Output of a DFT surrogate.

* Fe(100)–SnS monolayer interface: ML-r2SCAN+rVV10 with HSE06 band edges (remark: this method failed a lab check) ΦBn 0.76 eV
* B2 Ru2 Y1 (space group Fddd): ML-DFT-r2SCAN electrical resistivity at 300 K 57 μΩ cm
* R-3 MnTiO3(01-12) on P-4m2 Si3Ge(110) [diamond structure (100)]: ML-r2SCAN+rVV10 with HSE06 band edges VBO (MnTiO3 − Si3Ge) -2.12 eV
* ScPb/amorphous SiO2 interface: ML-DFT-r2SCAN (remark: a learned potential made the glass; this method failed a lab check) effective work function of the metal on the dielectric 3.75 eV
* Bi3 Cu1 O16 S2 Sb3 (space group P-1), Cu hopping between interstitial positions, ion charge: 1, path: the easiest: ML-r2SCAN+rVV10 on a learned potential's paths barrier height for migration 0.79 eV
* YIn3 on 3C-SiC(110): ML-r2SCAN with HSE06 band edges (remark: this method failed a lab check) ΦBn 0.70 eV
* ordered Si0.5Ge0.5TeSe4 (space group P63/m), at 300 K: ML-r2SCAN+rVV10 phonon thermal conductivity of the isotopically pure crystal 0.99 W/(m K)
* ZnO(11-20)/SiC(100) [F-43m], fit 2: ML-r2SCAN+rVV10 with HSE06 band edges VBO (ZnO − SiC) -1.43 eV
* MgMnRu2 (space group P4/mmm): ML-DFT-r2SCAN bulk modulus K 161 GPa
* amorphous Sb29S48Te23: ML-r2SCAN+D3 (remark: a learned potential made the glass) formation energy -0.09 eV atom⁻¹
* WS2 monolayer/amorphous TixZr1−xO2 (x = 0.7) interface: ML-r2SCAN with hybrid band edges (remark: a learned potential made the glass; this method failed a lab check) electron tunneling barrier 0.29 eV
* Li(NH3)BH4 (space group Pnma): ML-r2SCAN+rVV10 valence-band hole effective mass 4.2 m₀
* gold, dilute Se dopant: ML-DFT-r2SCAN E_sol relative to the pure solute element 1.04 eV
* CaSrMgTe3 (space group Pnma): ML-r2SCAN+rVV10 (remark: without LO-TO splitting) maximum zone-center phonon frequency (no LO-TO splitting) 288 1/cm
* hafnium disilicide(0 1 0) surface (space group Cmcm): ML-DFT-r2SCAN energy of adsorption of NH3 (r²SCAN meta-GGA) -1.00 eV
* C3 N3 Nb4 Sc2 (space group P-3m1): ML-DFT-r2SCAN formation energy -1.24 eV atom⁻¹
* monolayer GaS on Os(10-10): ML-r2SCAN+rVV10 unrelaxed W_sep 1.32 J/m²
* amorphous Ge13As11S76: ML-r2SCAN+D3 (remark: a learned potential made the glass) formation energy -0.10 eV atom⁻¹
* F-doped Ag at 750 K: ML-DFT-r2SCAN Gibbs free energy of grain boundary segregation -0.59 eV
* Pd(111) contact on AgHoSe2(10-10) [P-3m1]: ML-r2SCAN+rVV10 with HSE06 band edges (remark: this method failed a lab check; 4f levels left out) ΦBn 1.05 eV
* Bi in Rh at 850 K: ML-DFT-r2SCAN Gibbs free energy of grain boundary segregation -0.91 eV
* amorphous Si18Te44Se38: an ML model of a learned potential ρ 4.32 g/cm^3
* metallic silver, dilute Ta dopant: ML-DFT-r2SCAN E_sol relative to the pure solute element 2.21 eV
* Bi3 Ca2 O16 V3 Zr1 (space group Pbca): ML-DFT-r2SCAN αV/3 at 300 K 9.1 10⁻⁶/K